Machine-learned estimates follow: all values approximate what the named method would give, and none is a calculation or measurement. Some random noise has been added.

Estimated r²SCAN puts the dopant segregation energy (best interface site relative to the semiconductor interior, negative if the interface is preferred) for a single Se atom replacing Si at the plane of contact between ZrGe and Si(001) (remark: an idealized interface) at -3.51 eV.
System: an overlayer of Au(111) on MoN-terminated δ-MoN-type MoN(11-20) with Cl at a dose of 1.3e15 cm^-2 at the buried interface (remark: this method has passed no lab check, and failed one on pairs that react); functional: estimated r2SCAN+rVV10; work of adhesion (energy per area to part the interface into relaxed surfaces, leaving the impurity where the energy is lower): 0.81 J m⁻².
In this work, the dopant segregation energy for the Zn interstitial at the boundary between Si(110) and a film of TaIr3 (remark: an idealized interface) at the estimated r²SCAN level is -2.25 eV.
Estimated r²SCAN interfacial work of separation for Cu3Au(111)/rock salt-type MgO(001) with a sheet density of 1.1e15 B atoms per cm² between film and substrate (remark: not checked against measurements): 0.5 J m⁻².
The estimated r2SCAN+rVV10 functional places the relaxed interfacial work of separation for a film of Sb(0001) on A-type sesquioxide-type La2O3(0001) with B at a dose of 8.3e14 cm^-2 at the interface (remark: this method failed a lab check: a work of adhesion's change between two substrates) at 0.5 J m⁻².
If you need the binding energy (positive if they attract) (between neutral defects) for interstitial F next to interstitial Zn in zinc-blende CdTe (F-43m), estimated HSE gives 1.96 eV.
Estimated r2SCAN+rVV10 | TiAl(101) deposited over Mn at a coverage of 0.33 ML on HfO2(001) (tetragonal zirconia type) (remark: this method failed a lab check: a work of adhesion's change between two substrates) | relaxed work of separation (cost per unit area of detaching the film, with the impurity on the more favourable face) | 1.93 J m⁻²
For the Ti(0001)/rutile-type ZnF2(100) interface with 6.8e14 atoms/cm² of S (remark: not checked against measurements), estimated r²SCAN gives the work of adhesion (energy per area to part the interface into relaxed surfaces, leaving the impurity where the energy is lower) as 1.59 J m⁻².
For ζ-Fe2N-type W2C(111) coated with Ag(001), with an amount of N equivalent to 0.25 ML at the boundary (remark: not checked against measurements), the work of separation after relaxation expected from estimated r²SCAN is about 1.1 J m⁻².
The estimated HSE functional places the incremental binding energy (separate cluster and interstitial minus the combined complex, all neutral) for O at an interstitial site added to the vacancy-centred SbV cluster in silicon (Si) at 2.2 eV.
With the estimated HSE functional, the association energy (positive if bound) for neutral pair from neutral constituents for the sulfur-zinc pair (Sᵢ–Znᵢ) in zircon-type ZrSiO₄ works out to 3.6 eV.
For the binding energy (positive if they attract) (between neutral defects) of a defect pair of rhenium at the indium position and phosphorus at the indium position in bixbyite In2O3 (Ia-3, no. 206), estimated HSE yields -0.8 eV.
For the neutral-interstitial binding energy for the complex formed when a single Zr interstitial joins a cluster of four P substituted next to a vacancy in diamond-cubic Ge, the estimated HSE value is 3.03 eV.
The table lists the estimated HSE E$_{b}$ for neutral defects (energy cost of separating the pair) for H at an interstitial site paired with Au at an interstitial site in B4 zinc oxide as 1.6 eV.
Estimated r2SCAN+rVV10 puts the relaxed work of separation (cost per unit area of detaching the film, with the impurity on the more favourable face) for tugarinovite-type MoO2(010) covered first with 0.80 ML of B and then with Nb(110) (remark: this method has passed no lab check, and failed one on pairs that react) at 2.8 J m⁻².
Property: attachment energy (one extra neutral interstitial joining a neutral cluster, positive if bound); system: an interstitial Hf atom held at a vacancy with one Sb on neighbouring lattice sites in elemental silicon-I; estimated HSE value: 3.1 eV.
Note that the estimated HSE pair binding energy (positive means attraction) for neutral pair from neutral constituents for a vacancy of O next to Si on O's site in rutile SnO2 (P42/mnm) is about 1.23 eV.
